The numbers that follow are not calculations or measurements: all are machine-learned estimates of what the specified method would give. Some random noise has been added.

Estimated work of separation after relaxation for a layer of Sn(100) on a substrate of α-cristobalite-type SiO2(111) with 12.4 atoms of Zr per square nanometre sandwiched between them (remark: not checked against measurements) (surrogate r²SCAN): 1.5 J/m2.
Method: surrogate r2SCAN+rVV10; property: relaxed interfacial work of separation; structure: Ca(001) in contact with β-gallia-type Ga2O3(100) across an interface containing a sheet density of 5.7e14 Mg atoms per cm² (remark: this method failed a lab check: a work of adhesion's change between two substrates); value: 1.4 J/m2.
The relaxed work of separation (impurity left on the energetically preferred surface) that surrogate r2SCAN+rVV10 assigns to the Rh(001)-on-PdCoO2(01-12) interface carrying 13.9 atoms/nm² of O (remark: this method has passed no lab check, and failed one on pairs that react) is about 2.0 J/m2.
Density functional theory with surrogate r2SCAN+rVV10 puts the relaxed interfacial work of separation for Ag(111) in contact with LaAlO3(10-14) across an interface containing an amount of N equivalent to 1/3 ML (remark: this method failed a lab check: a work of adhesion's change between two substrates) at 1.15 J/m2.
When TiAl(101) deposited over 6.6e14 S atoms per square centimetre on Ti-terminated Ti5Si3(10-11) (remark: this method has passed no lab check, and failed one on pairs that react) is treated with surrogate r2SCAN+rVV10, the relaxed work of separation is 1.82 J/m2.
The work of separation after relaxation obtained with surrogate r2SCAN+rVV10 for an overlayer of Al(001) on C54-type TiSi2(111) with 9.6e14 atoms/cm² of C at the buried interface (remark: this method has passed no lab check, and failed one on pairs that react) is 1.5 J/m2.
The surrogate r²SCAN number for the impurity-modified work of separation of a film of Rh(001) on CaTiO3(100) with S at a coverage of 2/3 ML at the interface (remark: not checked against measurements) is about 0.3 J/m2.
In this work, the work of separation for the Bi(0001)/ThO2(111) boundary decorated with 3.3 atoms/nm² of Cl (remark: this method failed a lab check: a work of adhesion's change between two substrates) at the surrogate r2SCAN+rVV10 level is 0.5 J/m2.
The entry for the TiN(001)-on-Zr-terminated ZrB2(0001) interface carrying B at 0.14 monolayer coverage (remark: this method has passed no lab check, and failed one on pairs that react) records the surrogate r2SCAN+rVV10 work of separation (relaxed separated slabs minus the joined interface, per unit area, with the impurity on its preferred side) as 3.35 J/m2.
In the surrogate r²SCAN description of the Ir(111)-on-SrO(110) interface carrying 8.9 atoms of F per square nanometre (remark: not checked against measurements), the work of separation after relaxation is 1.2 J/m2.
Q: What is the surrogate r²SCAN relaxed separation work for Ag(001) on MgF2(110) with S at 6.1 atoms per nm² between them (remark: not checked against measurements)? A: 0.3 J/m2.
In surrogate r2SCAN+rVV10, the relaxed separation work associated with the Cu(111)-on-CaO(001) interface carrying 0.47 ML of B (remark: this method failed a lab check: a work of adhesion's change between two substrates) is 1.9 J/m2.
What does surrogate r²SCAN give for the relaxed work of separation of NiAl(110) bonded to LiAlO2(100) with 8.6e14 atoms/cm² of Ti in between (remark: not checked against measurements)? about 1.21 J/m2.
Evaluating the impurity-modified work of separation for the Bi(0001)/La2O3(0001) interface with 11.6 atoms/nm² of H (remark: this method failed a lab check: a work of adhesion's change between two substrates) with surrogate r2SCAN+rVV10 gives 0.4 J/m2.
Our surrogate r²SCAN estimate of the relaxed adhesion energy (work per area to split the interface, minimized over which surface keeps the impurity) for C54-type TiSi2(010) coated with In(101), with Mg impurities at 3.7e14 cm⁻² at the boundary (remark: not checked against measurements) is about 1.3 J/m2.
The surrogate r2SCAN+rVV10 number for the interfacial work of separation (both surfaces relaxed, impurity retained by the one that binds it more strongly) of Ir(001) on LaAlO3(11-20) with 12.4 atoms/nm² of Cl trapped beneath the film (remark: this method failed a lab check: a work of adhesion's change between two substrates) is 1.4 J/m2.
